Estimates for ideal, clean interfaces

monoclinic As2Te3(201) on top of cubic GaSb(110) by surrogate r²SCAN+rVV10 → separation work 0.28 J m⁻²
cubic CoAl(110) on top of rhombohedral BaGeF6(11-20) by surrogate r²SCAN+rVV10 (remark: this method failed a lab check: work of separation) → separation work 0.48 J m⁻²
Pm-3m TaIr3(100) on I-4 ZnIn2Se4(100) by surrogate r²SCAN+rVV10 (remark: this method failed a lab check: work of separation) → separation work 2.62 J m⁻²
Fm-3m KI(100) on R-3m BaSiF6(10-10) by surrogate r²SCAN+rVV10 → separation work 0.27 J m⁻²
tetragonal PdHg(101) on top of cubic Pd16S7(110) by surrogate r²SCAN+rVV10 → separation work 2.2 J m⁻²
tetragonal CoPt(100) on top of orthorhombic Gd3NbO7(100) by surrogate r²SCAN+rVV10 (remark: this method failed a lab check: work of separation) → separation work 1.8 J m⁻²
Fm-3m Fe3Al(100) on P63/mmc Ti(0001) by surrogate r²SCAN+rVV10 → separation work 4.49 J m⁻²
monoclinic TaSe3(001) on top of hexagonal NbN(10-12) by surrogate r²SCAN+rVV10 → separation work 2.45 J m⁻²
α-Co2Si(101) on top of rhombohedral KErTe2(0001) by surrogate r²SCAN+rVV10 (remark: this method failed a lab check: work of separation) → separation work 0.54 J m⁻²
orthorhombic Mo2C(101) on top of tetragonal Th2N2Te(101) by surrogate r²SCAN+rVV10 (remark: this method failed a lab check: work of separation) → separation work 2.21 J m⁻²
fcc Cu(100) on top of hexagonal Nb3Se4(11-20) by surrogate r²SCAN+rVV10 → separation work 1.22 J m⁻²
body-centered cubic W(110) on top of orthorhombic Rb2PtS2(001) by surrogate r²SCAN+rVV10 (remark: this method failed a lab check: work of separation) → separation work 0.48 J m⁻²